Estimates for ideal, clean interfaces

{"compound": "In (110)/Pt (110) junction", "method": "ML-predicted r2SCAN+rVV10", "interfacial work of separation [J/m2]": 3.8}
{"compound": "film of Co (0001) on orthorhombic perovskite-type LaGaO3 (100)", "method": "ML-predicted r2SCAN+rVV10", "remark": "this method failed a lab check: a work of adhesion's change between two substrates", "interfacial work of separation [J/m2]": 1.6}
{"compound": "Fm-3m Pb(111) on Im-3m Cs(110)", "method": "ML-predicted r2SCAN+rVV10", "interfacial work of separation [J/m2]": 0.6}
{"compound": "LaSn3 (111)/Pm (0001) junction", "method": "ML-predicted r2SCAN+rVV10", "interfacial work of separation [J/m2]": 2.1}
{"compound": "Ta(110) on SrSnO3(001) (orthorhombic perovskite structure)", "method": "ML-predicted r2SCAN+rVV10", "remark": "this method failed a lab check: a work of adhesion's change between two substrates", "interfacial work of separation [J/m2]": 4.1}
{"compound": "Cmcm Zr3AlN(001) on P4/mbm Mo3B2(201)", "method": "ML-predicted r2SCAN+rVV10", "interfacial work of separation [J/m2]": 3.8}
{"compound": "Fm-3m Ir(110) on I4/mcm Ta5Si3(110)", "method": "ML-predicted r2SCAN+rVV10", "interfacial work of separation [J/m2]": 5.9}
{"compound": "Ti (10-10)/RbTbS2 (10-14) junction", "method": "ML-predicted r2SCAN+rVV10", "remark": "this method failed a lab check: work of separation", "interfacial work of separation [J/m2]": 1.8}
{"compound": "Pd16S7 (110)/VTc (110) junction", "method": "ML-predicted r2SCAN+rVV10", "interfacial work of separation [J/m2]": 3.8}
{"compound": "La10Si8O3 (10-10)/Na (110) junction", "method": "ML-predicted r2SCAN+rVV10", "interfacial work of separation [J/m2]": 0.9}
{"compound": "R-3m Y2C(0001) on P-31m Ta2N(0001)", "method": "ML-predicted r2SCAN+rVV10", "interfacial work of separation [J/m2]": 3.5}
{"compound": "LaMg3 (110)/Dy2O3 (110) junction", "method": "ML-predicted r2SCAN+rVV10", "remark": "this method failed a lab check: work of separation", "interfacial work of separation [J/m2]": 1.6}